Estimated by a model fitted to DFT

{"compound": "3C-SiC", "system": "Fe replacing a C atom paired with a Sb_C substitution", "method": "estimated HSE06", "binding energy for Fe_C(+1) + Sb_C(+1) → Fe_C–Sb_C(+2) [eV]": -0.2}
{"compound": "zinc-blende SiGe", "space_group": "F-43m", "system": "O on Si's site next to interstitial Co, an ordered alloy", "method": "surrogate HSE06", "binding energy (positive if they attract) (O_Si(-1) + Co_i(+1) → O_Si–Co_i(0)) [eV]": 1.28}
{"compound": "wurtzite GaN", "system": "Sn on Ga's site next to Y on Ga's site", "method": "estimated HSE06", "binding energy (positive if they attract) (Sn_Ga(+1) + Y_Ga(0) → Sn_Ga–Y_Ga(+1)) [eV]": -0.03}
{"compound": "β-Ga2O3", "system": "Mn on the Ga site paired with a Mo atom occupying a Ga site", "method": "ML-HSE06", "pair binding energy for a Fermi level at the host's own trapped hole's level [eV]": -1.72}